Surrogate-model predictions

| crystal | functional | remark | work of separation [J/m²] |
|---|---|---|---|
| tetragonal CsAgO(110)/cubic CsH(100) interface | ML-predicted r²SCAN+rVV10 | - | 0.3 |
| Fe(110) on AlPO4(10−12) (berlinite structure) | ML-predicted r²SCAN+rVV10 | this method failed a lab check: a work of adhesion's change between two substrates | 1.4 |
| body-centered cubic Na(100)/rhombohedral RbHoSe2(10-11) interface | ML-predicted r²SCAN+rVV10 | this method failed a lab check: work of separation | 0.5 |
| P21/c MoO2(010) on P42/mnm CoF2(101) | ML-predicted r²SCAN+rVV10 | this method failed a lab check: work of separation | 1.9 |
| orthorhombic Ni3B(011)/cubic ZnS(100) interface | ML-predicted r²SCAN+rVV10 | this method failed a lab check: work of separation | 2.2 |
| MgCu2-type YPt2(110)/cubic RuAl(100) interface | ML-predicted r²SCAN+rVV10 | - | 3.8 |
| Fe(110)–WB(110) interface | ML-predicted r²SCAN+rVV10 | this method has passed no lab check, and failed one on pairs that react | 4.3 |
| tetragonal ZrS(001)/orthorhombic InPO4(011) interface | ML-predicted r²SCAN+rVV10 | this method failed a lab check: work of separation | 1.6 |
| cubic PrH2(110)/tetragonal ZrS(001) interface | ML-predicted r²SCAN+rVV10 | - | 0.9 |
| Y(0001)–tetragonal zirconia-type HfO2(101) interface | ML-predicted r²SCAN+rVV10 | this method failed a lab check: a work of adhesion's change between two substrates | 2.1 |
| P4/mmm FePt(101) on Pm-3n V3Ge(100) | ML-predicted r²SCAN+rVV10 | - | 4.2 |
| C11b TaNi2(112)/face-centered cubic Pt(111) interface | ML-predicted r²SCAN+rVV10 | - | 5.5 |
| P63/mmc Pm(0001) on P-3m1 PtSe2(0001) | ML-predicted r²SCAN+rVV10 | - | 2.5 |
| R-3m CuRhO2(10-11) on F-43m TiPtGe(100) | ML-predicted r²SCAN+rVV10 | - | 3.5 |
| trigonal TiSe2(0001)/cubic ZnTe(100) interface | ML-predicted r²SCAN+rVV10 | this method failed a lab check: work of separation | 0.3 |
| cubic TmMg(110)/cubic AcH2(110) interface | ML-predicted r²SCAN+rVV10 | - | 1.6 |
| P42/mnm CrO2(100) on P4/mmm MnPt(101) | ML-predicted r²SCAN+rVV10 | - | 2.3 |
| I4/mmm Sr4P2O(101) on F-43m InSb(111)A | ML-predicted r²SCAN+rVV10 | - | 1.2 |
| P63/mmc Lu(0001) on F-43m GaN(110) | ML-predicted r²SCAN+rVV10 | this method failed a lab check: work of separation | 3.3 |
| cubic YPt3(111)/antifluorite K2Te(111) interface | ML-predicted r²SCAN+rVV10 | this method failed a lab check: work of separation | 0.9 |
| monoclinic NbAs2(20-1)/cubic La(100) interface | ML-predicted r²SCAN+rVV10 | - | 3.1 |
| hexagonal LaCu2(10-10)/orthorhombic YSi(001) interface | ML-predicted r²SCAN+rVV10 | - | 2.7 |
| cubic ErSb(100)/cubic TaC(100) interface | ML-predicted r²SCAN+rVV10 | - | 1.4 |
| antifluorite Rh2P(111)/cubic V3Ge(111) interface | ML-predicted r²SCAN+rVV10 | - | 4.2 |
| rhombohedral Ba2NF(01-12)/rhombohedral Al2O3(0001) interface | ML-predicted r²SCAN+rVV10 | - | 1.7 |
| Hf(0001)–OsB2(210) interface | ML-predicted r²SCAN+rVV10 | this method has passed no lab check, and failed one on pairs that react | 5 |
| D03-ordered Fe3Al(100)/full-Heusler Co2MnAl(111) interface | ML-predicted r²SCAN+rVV10 | - | 5.2 |
| hexagonal MoC(10-10)/orthorhombic Ru2Si(010) interface | ML-predicted r²SCAN+rVV10 | - | 4.8 |
| cubic MgAl2O4(100)/cubic GaAs(100) interface | ML-predicted r²SCAN+rVV10 | - | 2.2 |
| Sr(111) on C(110) (diamond structure) | ML-predicted r²SCAN+rVV10 | this method failed its lab check | 2.6 |
| tetragonal Ta3B2(110)/monoclinic CuAl(001) interface | ML-predicted r²SCAN+rVV10 | - | 3.8 |
| cubic YP(100)/hexagonal YSF(0001) interface | ML-predicted r²SCAN+rVV10 | this method failed a lab check: work of separation | 1.1 |